| Compound | Theory | Remark | Work of separation W_sep [J m-2] |
|---|---|---|---|
| Fm-3m Co2FeGa(111) on P42/mnm MgH2(110) | ML-r²SCAN+rVV10 | this method failed a lab check | 1.8 |
| trigonal ZrTe2(0001)/cubic YMg(110) stack | ML-r²SCAN+rVV10 | this method failed a lab check | 1.3 |
| cubic ThN(110)/hexagonal Ta2GaC(0001) stack | ML-r²SCAN+rVV10 | this method failed a lab check | 3.1 |
| hexagonal WN(10-12)/WC-type MoP(0001) stack | ML-r²SCAN+rVV10 | this method failed a lab check | 5.6 |
| P-3m1 CaMg2Bi2(0001) on P4mm PbTiO3(100) | ML-r²SCAN+rVV10 | this method failed a lab check | 1.3 |
| monoclinic NbSb2(20-1)/cubic ErNiSb(110) stack | ML-r²SCAN+rVV10 | this method failed a lab check | 1.7 |
| Fd-3m LaRh2(100) on I-42m Zr3GeO8(001) | ML-r²SCAN+rVV10 | this method failed a lab check | 2.3 |
| fcc Al(100)/SiO2(101) (I-42d) stack | ML-r²SCAN+rVV10 | this method failed a lab check | 1.8 |
| orthorhombic Co2Si(101)/orthorhombic RuGa2(001) stack | ML-r²SCAN+rVV10 | this method failed a lab check | 4.1 |
| orthorhombic PtSi(100)/monoclinic As2Te3(100) stack | ML-r²SCAN+rVV10 | this method failed a lab check | 1.0 |
| trigonal HfS2(0001)/rhombohedral InF3(01-12) stack, fit 2 | ML-r²SCAN+rVV10 | this method failed a lab check | 0.2 |
| R-3c AlF3(10-14) on Im-3m W(110) | ML-r²SCAN+rVV10 | this method failed a lab check | 1.3 |
| hexagonal Cr2AlC(0001)/rhombohedral Bi2Te3(0001) stack | ML-r²SCAN+rVV10 | this method failed a lab check | 2.3 |
| F-43m AlP(100) on Fdd2 TiP2S6(100) | ML-r²SCAN+rVV10 | this method failed a lab check | 0.9 |
| orthorhombic V2MoO8(010)/cubic Ge(111) stack | ML-r²SCAN+rVV10 | this method failed a lab check | 1.6 |
| cubic La(100)/orthorhombic ZrGe2(010) stack | ML-r²SCAN+rVV10 | this method failed a lab check | 3.2 |
| cubic MgSe2(110)/tetragonal CdZnTe2(100) [zincblende (110)] stack, fit 3 | ML-r²SCAN+rVV10 | this method failed a lab check | 0.6 |
| fcc Co(100)/α-Ti3SiC2(0001) stack | ML-r²SCAN+rVV10 | this method failed a lab check | 4.7 |
| cubic ZnS(110)/tetragonal RbAlF4(001) stack | ML-r²SCAN+rVV10 | this method failed a lab check | 0.1 |
| cubic Rb2O(111)/tetragonal CdZnTe2(100) [zincblende (110)] stack, fit 2 | ML-r²SCAN+rVV10 | this method failed a lab check | 0.3 |
| Fm-3m NiSi2(110) on I4/mmm NbPd3(001) | ML-r²SCAN+rVV10 | this method failed a lab check | 4.0 |
| orthorhombic CaCl2(010)/orthorhombic SrZrO3(010) stack | ML-r²SCAN+rVV10 | this method failed a lab check | 1.0 |
| trigonal Ta2C(10-10)/cubic ZnS(111)B stack, fit 4 | ML-r²SCAN+rVV10 | this method failed a lab check | 3.2 |
| cubic Cu3TaSe4(100)/β-ZrMo2O8(001) stack | ML-r²SCAN+rVV10 | this method failed a lab check | 0.6 |